Surrogate-model predictions

crystal; theory; remark; work of separation [J/m²]
rhombohedral PdCoO₂(011̄5) deposited on cubic Rb₂O(111); estimated r²SCAN+rVV10; this method failed a lab check: work of separation; 0.96
bcc W(111) deposited on cubic Ge(111); estimated r²SCAN+rVV10; this method failed a lab check: work of separation; 3.52
cubic Ti₂C(100) deposited on SiC(100) (F4̄3m); estimated r²SCAN+rVV10; this method failed a lab check: work of separation; 4.85
tetragonal TiSb₂(110) deposited on rhombohedral Y₂C(101̄4); estimated r²SCAN+rVV10; -; 1.96
trigonal Sb₂Te(0001) deposited on palmierite-type Ba₃P₂O₈(0001); estimated r²SCAN+rVV10; this method failed a lab check: work of separation; 0.22
La(001) bonded to B-ended ZrB₂(0001); estimated r²SCAN+rVV10; this method has passed no lab check, and failed one on pairs that react; 4.49
P-3m1 Ta2C(01-11) on P63/mmc Ti(10-11); estimated r²SCAN+rVV10; -; 4.52
cubic Fe(100) deposited on cubic SiGe(110); estimated r²SCAN+rVV10; this method failed a lab check: work of separation; 3.57
cubic Dy₂O₃(110) deposited on cubic LaAlO₃(110); estimated r²SCAN+rVV10; -; 1.73
P63/mmc Er(0001) on F-43m GaP(110); estimated r²SCAN+rVV10; this method failed a lab check: work of separation; 2.65
rhombohedral PdCoO₂(011̄2) deposited on orthorhombic NiGe(011); estimated r²SCAN+rVV10; -; 1.71
cubic CoSi(100) deposited on orthorhombic PbBr₂(100); estimated r²SCAN+rVV10; this method failed a lab check: work of separation; 0.78
Cmc21 WP2(010) on P42/mnm IrO2(110); estimated r²SCAN+rVV10; -; 1.99
rutile IrO₂(110) deposited on tetragonal YPO₄(110); estimated r²SCAN+rVV10; this method failed a lab check: work of separation; 1.2
hexagonal VB₂(101̄2) deposited on tetragonal MgSiAs₂(101); estimated r²SCAN+rVV10; this method failed a lab check: work of separation; 2.41
bcc Mo(110) deposited on tetragonal CuAl₂(211); estimated r²SCAN+rVV10; -; 3.92
Cmcm TiSi2(010) on P-4m2 AlInP2(001) [zincblende (100)]; estimated r²SCAN+rVV10; this method failed a lab check: work of separation; 1.85
cubic Nb₃Pt(110) deposited on cubic SrTl(110); estimated r²SCAN+rVV10; -; 2.49
hexagonal WSe₂(0001) deposited on rhombohedral CuAlO₂(011̄2); estimated r²SCAN+rVV10; -; 0.4
rhombohedral CaPdF₆(101̄1) deposited on rhombohedral KErS₂(0001); estimated r²SCAN+rVV10; -; 1.17
orthorhombic Ru₂Si(001) deposited on tetragonal Ir₃Si(001); estimated r²SCAN+rVV10; -; 4.67
rhombohedral KErS₂(0001) deposited on orthorhombic Sr₃As₄(010); estimated r²SCAN+rVV10; -; 0.58
fcc Pt(111) deposited on orthorhombic RuGa₂(001); estimated r²SCAN+rVV10; this method failed a lab check: work of separation; 4.25
tetragonal PbTiO₃(100) deposited on orthorhombic LaCrO₃(100); estimated r²SCAN+rVV10; -; 1.91
cubic KCl(100) deposited on SiC(110) (F4̄3m); estimated r²SCAN+rVV10; -; 0.65
cubic YPt₃(110) deposited on rock-salt LiH(100); estimated r²SCAN+rVV10; this method failed a lab check: work of separation; 2.49
rhombohedral Ni₃S₂(101̄1) deposited on WC-type MoP(101̄1); estimated r²SCAN+rVV10; -; 2.29
Fd-3m Si(111) on P-3m1 Ba5Ta4O15(0001); estimated r²SCAN+rVV10; -; 0.37
monoclinic PrCuS₂(001) deposited on tetragonal HfO₂(101); estimated r²SCAN+rVV10; -; 0.96
hexagonal Hf₃Al₃C₅(0001) deposited on hexagonal NbN(101̄0); estimated r²SCAN+rVV10; -; 3.46
Os(0001) bonded to CaCO₃(101̄4); estimated r²SCAN+rVV10; this method failed a lab check: a work of adhesion's change between two substrates; 0.9
tetragonal Ta₅Si₃(211) deposited on cubic Mo₃Ge(100); estimated r²SCAN+rVV10; -; 4.53